Calculated results with some random noise added

## m-hafnium oxide, H interstitial paired with a Sc atom occupying a Hf lattice site
approximate HSE06 results
binding energy (positive if they attract) (Sc_Hf(-1) + H_i(+1) → Sc_Hf–H_i(0)): 0.48 eV

## alpha-Al2O3 [R-3c], Hf on Al's site next to La on Al's site
approximate HSE06 results
remark: some electrons of Hf_Al–La_Al(-2) may be the host's own; the host may rearrange around Hf_Al–La_Al(-2); some electrons of Hf_Al(-2) may be the host's own
binding energy (positive if they attract) (Hf_Al(-2) + La_Al(0) → Hf_Al–La_Al(-2)): 0.53 eV

## 4H-SiC [P63mc], Al on Si's site next to interstitial F
approximate HSE06 results
binding energy (positive if they attract) (Al_Si(-1) + F_i(-1) → Al_Si–F_i(-2)): -0.43 eV

## monoclinic zirconia, Y atom occupying a Zr lattice site paired with a Cl atom occupying an O lattice site
approximate HSE06 results
binding energy (positive if they attract) (Cl_O(+1) + Y_Zr(-1) → Cl_O–Y_Zr(0)): 0.56 eV